Neural-network predictions for known or invented materials (not simulated directly)

At the ML-r²SCAN level, Pd12P2H5 [P4mm, tetragonal] shows a resistivity ρ at 300 K of 23.5 uOhm cm.
At the ML-HSE level, ZrV2O5 [Cmcm] shows an electronic dielectric constant of 4.48.